* Nb3Co6Ge2 (space group Im-3m, no. 229): ML-r2SCAN B_0 200 GPa
* CaCoO3 (space group P21/m): ML-r²SCAN+U E_form -1.90 eV per atom
* Ag15Cu (space group P-6m2): ML-r2SCAN unscreened plasma frequency 7.98 eV
* 3C-SiC (100)–VZn3 interface: ML-r²SCAN with HSE06 band edges (remark: this method failed a lab check) Φ_Bn 0.42 eV
* Ba0.5Ca0.5Sn0.75Ti0.25O3/BaSnO3 on PbZr0.5Hf0.5O3(001): an ML model of a dielectric-dependent hybrid with spin–orbit coupling (remark: this method failed a lab check) ΔE_v (Ba0.5Ca0.5Sn0.75Ti0.25O3 relative to BaSnO3) 0.15 eV
* tetragonal Mo5Si3 (110) covered by trigonal SrZn2As2 (10-11): ML-r²SCAN+rVV10 (remark: this method failed a lab check) ideal work of separation 1.83 J/m^2
* GeSbP (space group C2), Se on P's site: ML-HSE06 (remark: further charges may be stable) donor level (0/+) above E_v 0.98 eV
* Bi (0001) on top of Li-terminated LiAlO2 (101): ML-r²SCAN+rVV10 with HSE06 band edges Φ_Bn 3.41 eV
* Ba2CuAuN (space group P4/mmm, no. 123), (112) surface: ML-r2SCAN workfunction 2.20 eV
* AlTiYON glass (40 at.% Al, 2.2 at.% Ti, 1.8 at.% Y, 34.2 at.% O and 21.9 at.% N): ML-r²SCAN with HSE06's shift (remark: a learned potential made the glass; this method failed a lab check) estimated optical band gap (Tauc) 3.81 eV
* Sc2AlN3 (space group Pnma, no. 62), (100) surface, from the bulk band edges: ML-r2SCAN ionization potential (IP) 4.18 eV
* orthorhombic OsAs2 (010) covered by orthorhombic Pd3S (110): ML-r²SCAN+rVV10 (remark: this method failed a lab check) ideal work of separation 2.20 J/m^2